At the ML-r²SCAN on a learned potential's paths level, Li vacancy (Va_Li) diffusion in Li3Ti3O (#227) (path: the easiest) shows a migration barrier of 0.3 eV.
According to ML-r²SCAN+rVV10 on a learned potential's paths, interstitial Ag diffusion in SnMgAg2Se4 (#162) (path: the easiest) has a migration barrier of 0.1 eV.
At the ML-r²SCAN on a learned potential's paths level, interstitial Cu diffusion in Cu5Co5Ga6InAl (#25) (path: the easiest) shows a migration barrier of 0.4 eV.
According to ML-HSE06 on a learned potential's paths, interstitial Cu diffusion in ScCuSrTe2Se (#63) (ion charge: 1, path: the easiest) has a migration barrier of 0.4 eV.